crystal & functional & remark & result \\
\hline
GaSb/Hg$_{0.375}$Cd$_{0.625}$S$_{0.625}$Se$_{0.0625}$Te$_{0.3125}$ heterojunction grown on GaSb(001) & ML-HSE06 + SOC & this method failed a lab check & conduction band step from GaSb to Hg$_{0.375}$Cd$_{0.625}$S$_{0.625}$Se$_{0.0625}$Te$_{0.3125}$ -0.77 eV \\
Hg$_x$Cd$_{1-x}$S (x = 0.5)/MgSe$_{1-x}$Te$_x$ (x = 0.75) heterojunction grown on InAs(110) & ML-HSE06 + SOC & this method failed a lab check & conduction band step from Hg$_{0.5}$Cd$_{0.5}$S to MgSe$_{0.25}$Te$_{0.75}$ 1.72 eV \\
AlP/AlAs$_{1-x}$Sb$_x$ (x = 0.5) heterojunction grown on InP(001) & ML-HSE06 + SOC & this method failed a lab check & conduction band step from AlP to AlAs$_{0.5}$Sb$_{0.5}$ 0.65 eV \\
In$_{0.5}$Al$_{0.125}$Ga$_{0.375}$As/GaAs$_{1-x}$Sb$_x$ (x = 0.6875) heterojunction grown on In$_{0.375}$Al$_{0.625}$As(001) & ML-HSE06 + SOC & this method failed a lab check & conduction band step from In$_{0.5}$Al$_{0.125}$Ga$_{0.375}$As to GaAs$_{0.3125}$Sb$_{0.6875}$ 0.49 eV \\
Si$_{0.25}$Ge$_{0.71875}$Sn$_{0.03125}$/Si$_{1-x}$Ge$_x$ (x = 0.53125) heterojunction grown on Si$_{0.5}$Ge$_{0.5}$(001) & ML-HSE06 + SOC & this method failed a lab check & conduction band step from Si$_{0.25}$Ge$_{0.71875}$Sn$_{0.03125}$ to Si$_{0.46875}$Ge$_{0.53125}$ -0.11 eV \\
GaSb/In$_x$Al$_{1-x}$As (x = 0.875) heterojunction grown on InP(001) & ML-HSE06 + SOC & this method failed a lab check & conduction band step from GaSb to In$_{0.875}$Al$_{0.125}$As -0.87 eV \\
ZnSe$_{1-x}$Te$_x$ (x = 0.6875)/Al$_{0.375}$Ga$_{0.625}$As$_{0.625}$Sb$_{0.375}$ heterojunction grown on InP(001) & ML-HSE06 + SOC & this method failed a lab check & conduction band step from ZnSe$_{0.3125}$Te$_{0.6875}$ to Al$_{0.375}$Ga$_{0.625}$As$_{0.625}$Sb$_{0.375}$ -0.23 eV \\
Zn0.3125Cd0.6875Te/Al0.3125Ga0.6875As0.625Sb0.375 on CdTe(001) & ML-HSE06 + SOC & this method failed a lab check & conduction band step from Zn$_{0.3125}$Cd$_{0.6875}$Te to Al$_{0.3125}$Ga$_{0.6875}$As$_{0.625}$Sb$_{0.375}$ -0.63 eV \\
In0.1875Ga0.8125As0.75P0.25/GaAs on InP(110) & ML-HSE06 + SOC & this method failed a lab check & conduction band step from In$_{0.1875}$Ga$_{0.8125}$As$_{0.75}$P$_{0.25}$ to GaAs -0.02 eV \\
Si0.78125Ge0.21875/Al0.375Ga0.625As0.75Sb0.25 on In0.25Ga0.75As(001) & ML-HSE06 + SOC & this method failed a lab check & conduction band step from Si$_{0.78125}$Ge$_{0.21875}$ to Al$_{0.375}$Ga$_{0.625}$As$_{0.75}$Sb$_{0.25}$ 0.78 eV \\
InAs0.5P0.5/In0.5625Al0.4375As0.9375P0.0625 on Cd0.0625Mg0.9375Se(110) & ML-HSE06 + SOC & this method failed a lab check & conduction band step from InAs$_{0.5}$P$_{0.5}$ to In$_{0.5625}$Al$_{0.4375}$As$_{0.9375}$P$_{0.0625}$ 0.32 eV \\
Hg$_x$Cd$_{1-x}$Te (x = 0.625)/Hg$_{0.375}$Cd$_{0.625}$S$_{0.25}$Te$_{0.75}$ heterojunction grown on CdTe(110) & ML-HSE06 + SOC & this method failed a lab check & conduction band step from Hg$_{0.625}$Cd$_{0.375}$Te to Hg$_{0.375}$Cd$_{0.625}$S$_{0.25}$Te$_{0.75}$ -0.02 eV \\
Sn/Ge$_{1-x}$Sn$_x$ (x = 0.09375) heterojunction grown on InAs(110) & ML-HSE06 + SOC & this method failed a lab check & conduction band step from Sn to Ge$_{0.90625}$Sn$_{0.09375}$ -0.77 eV \\
Al$_{0.375}$Ga$_{0.625}$As$_{0.8125}$Sb$_{0.1875}$/Al$_x$Ga$_{1-x}$As (x = 0.5) heterojunction grown on InP(001) & ML-HSE06 + SOC & this method failed a lab check & conduction band step from Al$_{0.375}$Ga$_{0.625}$As$_{0.8125}$Sb$_{0.1875}$ to Al$_{0.5}$Ga$_{0.5}$As 0.10 eV \\
GaAs$_{1-x}$P$_x$ (x = 0.3125)/Al$_x$Ga$_{1-x}$As (x = 0.4375) heterojunction grown on Al$_{0.4375}$Ga$_{0.5625}$As(110) & ML-HSE06 + SOC & this method failed a lab check & conduction band step from GaAs$_{0.6875}$P$_{0.3125}$ to Al$_{0.4375}$Ga$_{0.5625}$As 0.27 eV \\
GaAs/Si$_{0.46875}$Ge$_{0.40625}$Sn$_{0.125}$ heterojunction grown on GaAs(110) & ML-HSE06 + SOC & this method failed a lab check & conduction band step from GaAs to Si$_{0.46875}$Ge$_{0.40625}$Sn$_{0.125}$ -0.14 eV \\
AlAs$_{1-x}$Sb$_x$ (x = 0.875)/Hg$_x$Cd$_{1-x}$Se (x = 0.5) heterojunction grown on InAs(001) & ML-HSE06 + SOC & this method failed a lab check & conduction band step from AlAs$_{0.125}$Sb$_{0.875}$ to Hg$_{0.5}$Cd$_{0.5}$Se -1.57 eV \\
AlAs$_{1-x}$P$_x$ (x = 0.125)/Al$_{0.875}$Ga$_{0.125}$As$_{0.25}$Sb$_{0.75}$ heterojunction grown on Ge$_{0.90625}$Sn$_{0.09375}$(110) & ML-HSE06 + SOC & this method failed a lab check & conduction band step from AlAs$_{0.875}$P$_{0.125}$ to Al$_{0.875}$Ga$_{0.125}$As$_{0.25}$Sb$_{0.75}$ -0.11 eV \\
Al$_{0.875}$Ga$_{0.125}$As$_{0.9375}$Sb$_{0.0625}$/Si$_{1-x}$Ge$_x$ (x = 0.90625) heterojunction grown on GaAs(001) & ML-HSE06 + SOC & this method failed a lab check & conduction band step from Al$_{0.875}$Ga$_{0.125}$As$_{0.9375}$Sb$_{0.0625}$ to Si$_{0.09375}$Ge$_{0.90625}$ -0.03 eV \\
MgS0.5625Se0.4375/MgTe0.3125Se0.6875 on GaAs(001) & ML-HSE06 + SOC & this method failed a lab check & conduction band step from MgS$_{0.5625}$Se$_{0.4375}$ to MgTe$_{0.3125}$Se$_{0.6875}$ -0.08 eV \\
Mg$_x$Zn$_{1-x}$O (x = 0.375)/Mg$_{0.0625}$Cd$_{0.25}$Zn$_{0.6875}$O heterojunction grown on In$_{0.125}$Al$_{0.875}$N(0001) & ML-HSE06 + SOC & this method failed a lab check & conduction band step from Mg$_{0.375}$Zn$_{0.625}$O to Mg$_{0.0625}$Cd$_{0.25}$Zn$_{0.6875}$O -1.01 eV \\
Al$_{0.3125}$Ga$_{0.6875}$As$_{0.5}$P$_{0.5}$/AlAs$_{1-x}$P$_x$ (x = 0.5) heterojunction grown on In$_{0.8125}$Al$_{0.1875}$P(001) & ML-HSE06 + SOC & this method failed a lab check & conduction band step from Al$_{0.3125}$Ga$_{0.6875}$As$_{0.5}$P$_{0.5}$ to AlAs$_{0.5}$P$_{0.5}$ -0.22 eV \\
In$_{0.4375}$Al$_{0.375}$Ga$_{0.1875}$P/Cd$_x$Mg$_{1-x}$Se (x = 0.1875) heterojunction grown on InP(001) & ML-HSE06 + SOC & this method failed a lab check & conduction band step from In$_{0.4375}$Al$_{0.375}$Ga$_{0.1875}$P to Cd$_{0.1875}$Mg$_{0.8125}$Se 0.12 eV \\
In$_{0.375}$Ga$_{0.625}$As$_{0.125}$Sb$_{0.875}$/In$_{0.25}$Al$_{0.75}$As$_{0.625}$Sb$_{0.375}$ heterojunction grown on GaSb(001) & ML-HSE06 + SOC & this method failed a lab check & conduction band step from In$_{0.375}$Ga$_{0.625}$As$_{0.125}$Sb$_{0.875}$ to In$_{0.25}$Al$_{0.75}$As$_{0.625}$Sb$_{0.375}$ 0.41 eV \\